Estimated by a model fitted to DFT

hexagonal NbSi2(0001)/pyrite-type CuS2(100) | ML-r2SCAN+rVV10 | work of separation 1.73 J/m²
P2/c YTaO4(001) on C2/c GdNbO4(010) | ML-r2SCAN+rVV10 | work of separation 1.97 J/m²
I4/m Zr5Te4(100) on Ama2 Sr2GeSe4(010) | ML-r2SCAN+rVV10 (remark: this method failed a lab check: work of separation) | work of separation 0.61 J/m²
hexagonal MoSe2(0001)/tetragonal Ba2TiSi2O8(100) | ML-r2SCAN+rVV10 | work of separation 0.27 J/m²
F-43m YPtSb(100) on Pm-3m Ca3PN(100) | ML-r2SCAN+rVV10 | work of separation 1.48 J/m²
rhombohedral SrSn2As2(0001)/cubic InP(111)B | ML-r2SCAN+rVV10 (remark: this method failed a lab check: work of separation) | work of separation 0.49 J/m²
hexagonal Ta2AlC(0001)/hexagonal Tm(0001) | ML-r2SCAN+rVV10 | work of separation 3.8 J/m²
Cu3Au-type PaIr3(111)/cubic Rb2S(111) | ML-r2SCAN+rVV10 (remark: this method failed a lab check: work of separation) | work of separation 1.43 J/m²
Cd(0001) bonded to WO2(111) | ML-r2SCAN+rVV10 (remark: this method has passed no lab check, and failed one on pairs that react) | work of separation 1.04 J/m²
Fm-3m ThP(100) on P4mm BaTiO3(100) | ML-r2SCAN+rVV10 (remark: this method failed a lab check: work of separation) | work of separation 2.82 J/m²
P213 CoSi(110) on Imma Zn2SnO4(010) [spinel (110)] | ML-r2SCAN+rVV10 (remark: this method failed a lab check: work of separation) | work of separation 3.45 J/m²
Fm-3m GeTe(110) on R-3m Sr2NBr(10-14) | ML-r2SCAN+rVV10 | work of separation 0.88 J/m²